# Surrogate-model predictions for known or invented materials (not simulated directly)

When a-Si0.8Hf0.16B0.04Ox is calculated with ML-r2SCAN+rVV10 (remark: a learned potential made the glass), the ΔEf is -3.0 eV/atom.

When BGe15Pd48 (Cm, no. 8) is calculated with ML-r2SCAN, the ΔHf is -0.4 eV/atom.